N and Al on each other's sites in Al3C2N (Cm) (charge: 0) was studied in ML-r2SCAN, where its site-exchange energy for two neighboring atoms equals 8.20 eV.
Within ML-r2SCAN, Hg and Br on each other's sites in Hg6Br2Cl (P-3m1) (charge: 0) is found to have a site-exchange energy for two neighboring atoms of 0.87 eV.
Cl and S on each other's sites in COSCl2 (P21/c) (charge: 0) was studied in ML-r2SCAN, where its site-exchange energy for two neighboring atoms equals 1.69 eV.
A pair of Sc_Sr and Sr_Sc antisite defects in Sr$_{3}$Sc$_{14}$P$_{18}$H$_{12}$Ir$_{2}$ (No. 14) (charge: 0) was studied in ML-r2SCAN, where its site-exchange energy for two neighboring atoms equals 1.99 eV.
A pair of Zn_Ge and Ge_Zn antisite defects in ZnY$_{2}$GeO$_{6}$ (No. 4) (charge: 0) was studied in ML-r2SCAN, where its site-exchange energy for two neighboring atoms equals 1.27 eV.
Within ML-r2SCAN, a pair of Ag_Pd and Pd_Ag antisite defects in AgPdLa$_{4}$ (No. 124) (charge: 0) is found to have a site-exchange energy for two neighboring atoms of 0.05 eV.
A pair of Au_Pt and Pt_Au antisite defects in AuPt$_{2}$ (No. 62) (charge: 0) was studied in ML-r2SCAN, where its site-exchange energy for two neighboring atoms equals 0.09 eV.
Within ML-r2SCAN, a pair of C_Br and Br_C antisite defects in C$_{26}$H$_{22}$Br$_{2}$N$_{2}$O$_{4}$ (No. 2) (charge: 0) is found to have a site-exchange energy for two neighboring atoms of 2.91 eV.